ML estimates for real and hypothetical materials (not first-principles results)

Q: What does ML-DFT-HSE06 give for Zn₅In₄Al₄S₁₇ (I-4)?
A: The estimated band gap is 3.17 eV.

Q: What does ML-DFT-HSE06 give for LiY₂Ge₂PbBr₁₃ (C2/m)?
A: The estimated band gap is 3.71 eV.

Q: What does ML-DFT-HSE06 give for CuPt₄P₆ (C2/c)?
A: The estimated band gap is 0.50 eV.

Task: estimate the ML-DFT-HSE06 result for Ag₂CdO₄ (I4₁/a).
Answer: estimated band gap 2.19 eV

Q: What does ML-DFT-HSE06 give for Sr₂GeTeSe₅ (Cmc2₁)?
A: The estimated band gap is 0.00 eV.

Task: estimate the ML-DFT-HSE06 result for AgV₄O₁₀ (Cm).
Answer: estimated band gap 0.58 eV

Q: What does ML-DFT-HSE06 give for Zr₈RhSe₄S₁₀ (P6₃mc)?
A: The estimated band gap is 0.00 eV.

Q: What does ML-DFT-HSE06 give for AgLiCaCl₄ (P1)?
A: The estimated band gap is 4.94 eV.

Task: estimate the ML-DFT-HSE06 result for VHg₇GeAs₆P₆ (R3).
Answer: estimated band gap 0.10 eV

Task: estimate the ML-DFT-HSE06 result for AlNb(AsO₄)₂(SO₄) (Cc).
Answer: estimated band gap 4.60 eV

Q: What does ML-DFT-HSE06 give for C₈Cs₇IO (Cc)?
A: The estimated band gap is 3.37 eV.

Q: What does ML-DD-r2SCANH with spin-orbit coupling give for Ta₂TeMo₂O₁₄ (R-3m)?
A: The estimated band gap is 4.71 eV.

Q: What does ML-DFT-HSE06 give for Ba₃HfFe₃Sn₂₄Se₂₃ (Pmn2₁)?
A: The estimated band gap is 0.84 eV.

Q: What does ML-DFT-HSE06 give for BiPdF₆ (Fm-3m)?
A: The estimated band gap is 0.16 eV.

Task: estimate the ML-G0W0 with spin-orbit coupling result for SbSe2 (C2/m).
Answer: estimated band gap 1.16 eV

Task: estimate the ML-DFT-HSE06 result for silver orthoarsenate (Pmn2₁).
Answer: estimated band gap 1.40 eV

Q: What does ML-DFT-HSE06 give for Sc₆Ti₃Al₈In₁₁ (Cmmm)?
A: The estimated band gap is 0.00 eV.

Q: What does ML-DFT-HSE06 give for AgYP₂O₇ (P2₁/c)?
A: The estimated band gap is 5.06 eV.

Q: What does an ML model of an optimally tuned hybrid with spin-orbit coupling give for Ra2BaIrO6 (R-3)?
A: The estimated band gap is 2.18 eV.

Q: What does ML-DFT-HSE06 give for Cs₂Li₄Ag₄AtBr₉ (I222)?
A: The estimated band gap is 2.77 eV.

Task: estimate the ML-DFT-HSE06 result for Al₂HfO₅ (Cmcm).
Answer: estimated band gap 6.68 eV

Task: estimate the ML-DFT-HSE06 result for Li₃AlP₂H₂O₉ (C2/m).
Answer: estimated band gap 7.66 eV

Q: What does ML-GW (G₀W₀@r2SCAN) give for Mg₁₄CdZnO₁₆ (Pmmm)?
A: The estimated band gap is 5.36 eV.

Q: What does ML-DFT-HSE06 give for ordered SrTe₀.₈Se₀.₂ (I-4)?
A: The estimated band gap is 2.97 eV.

Q: What does ML-DFT-HSE06 give for Ac2InBi2Sb2Te5 (Cm)?
A: The estimated band gap is 0.00 eV.

Task: estimate the ML-G0W0 with spin-orbit coupling result for RbNaHfS₃ (C2/c).
Answer: estimated band gap 3.96 eV

Task: estimate the ML-DFT-HSE06 result for Y₂K₃BiS₆ (C2/m).
Answer: estimated band gap 3.51 eV

Q: What does ML-DFT-HSE06 give for Sr₇LaMg₈Mo₈F₅₆ (P2₁/c)?
A: The estimated band gap is 3.70 eV.

Task: estimate the ML-DFT-HSE06 result for NdPtO3 (Pnma) (remark: 4f levels left out).
Answer: estimated band gap 0.14 eV

Q: What does ML-DFT-HSE06 give for NiB₄O₇ (Cmcm)?
A: The estimated band gap is 5.01 eV.

Q: What does ML-DFT-HSE06 give for SrBaHgSbP (P-1)?
A: The estimated band gap is 0.65 eV.

Task: estimate the ML-G0W0 with spin-orbit coupling result for SrMnF₄ (P4/nmm).
Answer: estimated band gap 6.79 eV